A fitted model's guesses for known or invented materials

## Pd (111)/1L ZrS2 contact
ML-r2SCAN+rVV10 with HSE06 band edges results
remark: this method failed a lab check
n-type Schottky barrier: 0.6 eV

## monolayer PtS2 on Fe(110)
ML-r2SCAN+rVV10 with HSE06 band edges results
remark: this method failed a lab check
n-type Schottky barrier: 1.3 eV